compound	space group	method	vibrational free energy (100 K) [meV/atom]
Y2PtSe4	Pbam	ML-DFT (r2SCAN)	20.0